Surrogate-model predictions

Task: estimate the surrogate r2SCAN+rVV10 result for Pd₃S (111) (Cmcm) grown on Lu (101̄0) (P6₃/mmc).
Answer: W_sep 4.57 J/m^2

Q: What does surrogate r2SCAN+rVV10 give for P-3m1 AgScSe2(10-10) on F-43m GaP(111)B?
A: The W_sep is 0.99 J/m^2.

Task: estimate the surrogate r2SCAN+rVV10 result for HoTl (100) (Pm3̄m) grown on BaSnF₆ (011̄2) (R3̄) (remark: this method failed a lab check: work of separation).
Answer: W_sep 3.58 J/m^2

Task: estimate the surrogate r2SCAN+rVV10 result for Fm-3m Au(111) on P63/mcm Zr5Al3C(0001).
Answer: W_sep 3.29 J/m^2

Task: estimate the surrogate r2SCAN+rVV10 result for SnO₂ (100) (P4₂/mnm) grown on TiO₂ (100) (P4₂/mnm).
Answer: W_sep 0.62 J/m^2

Task: estimate the surrogate r2SCAN+rVV10 result for TaNi₃ (010) (Pmmn) grown on BaSiF₆ (101̄0) (R3̄m) (remark: this method failed a lab check: work of separation).
Answer: W_sep 0.51 J/m^2

Task: estimate the surrogate r2SCAN+rVV10 result for ScPd₃ (111) (Pm3̄m) grown on PaAs (100) (Fm3̄m).
Answer: W_sep 2.81 J/m^2

Q: What does surrogate r2SCAN+rVV10 give for Fm-3m K2S(110) on Ia-3 Dy2O3(110)?
A: The W_sep is 0.98 J/m^2.

Task: estimate the surrogate r2SCAN+rVV10 result for AgCl (110) (Fm3̄m) grown on ZrSe₃ (001) (P2₁/m).
Answer: W_sep 0.59 J/m^2

Task: estimate the surrogate r2SCAN+rVV10 result for V₂C (111) (Pbcn) grown on Ta (100) (Im3̄m).
Answer: W_sep 4.86 J/m^2

Task: estimate the surrogate r2SCAN+rVV10 result for TiSi₂ (001) (Fddd) grown on PdSb₂ (111) (Pa3̄).
Answer: W_sep 2.8 J/m^2

Q: What does surrogate r2SCAN+rVV10 give for BN (0001) (P6₃/mmc) grown on Mg₄Ta₂O₉ (0001) (P3̄c1)?
A: The W_sep is 0.53 J/m^2.